## Ga(010) on Si-ended Mo5Si3(110) (W5Si3 structure)
ML-r2SCAN+rVV10 results
remark: this method failed a lab check
metal–substrate work of adhesion W_a (not exceeding 2σ_metal): 2.2 J m⁻²

## CaGaH₅ (space group Pbcm), T = 300 K
ML-r2SCAN results
four-phonon share of heat-carrying phonon scattering in per cent: 17